Learned estimates of DFT results for materials that may not exist:

MgRh2Ga in Imm2 / ML-r2SCAN / bulk modulus: 165 GPa
CaHf4N6 in C2/m, Cr on Hf's site / ML-HSE06 (remark: further charges may be stable) / transition level above valence band (+1/0): 0.30 eV
amorphous AlNbO4 on Si / ML-r2SCAN with hybrid band edges (remark: a learned potential made the glass; this method failed a lab check) / electron barrier: 0.45 eV
Mn7Sn3 in C2/m / ML-r2SCAN / bulk modulus: 69 GPa
CsYS2 in R-3m, (01-12) surface plane, from the bulk band edges / ML-HSE06 / ionization potential: 5.07 eV
Hf11Ge7N24 in Amm2, (100) surface plane / ML-r2SCAN / surface energy: 1.53 J/m²
Pd2InGa in P21/m / ML-r2SCAN / plasma frequency: 6.19 eV
K4CuAgAs2 in C2/m, neutral Ag-site vacancy (V_{Ag}), Ag-rich conditions / ML-r2SCAN+rVV10 / formation energy: 1.22 eV
Ir(001)/Si-terminated La2SiO5(010) stack / ML-r2SCAN+rVV10 (remark: this method failed a lab check) / work of separation: 1.26 J/m²
Si covered by AlN0.14O1.29 / ML-r2SCAN with hybrid band edges (remark: a learned potential made the glass; this method failed a lab check) / electron barrier: 1.41 eV
NaPt2S3 in R-3m, Pt vacancy / ML-r2SCAN with HSE06 band edges (remark: further charges may be stable) / transition level above valence band (0/-1): 0.98 eV
Pnma LaInO3(100) covered by Fm-3m Pt(111) / ML-r2SCAN+rVV10 (remark: this method failed a lab check) / work of separation: 1.75 J/m²
BeZn4Se5 in R3m, Mn at the Be position (Mn_{Be}) / ML-r2SCAN with HSE06 band edges (remark: further charges may be stable) / transition level above valence band (+1/0): 0.01 eV
Fm-3m KBr(100) on R-3m BaGeF6(11-20) / ML-r2SCAN+rVV10 with HSE06 band edges / valence offset (film less substrate): 3.65 eV
Cr5Ge3 in P63/mcm, (11-22) surface plane / ML-r2SCAN+rVV10 / work function: 4.41 eV
Y4CoIn in F-43m / ML-r2SCAN / bulk modulus: 57 GPa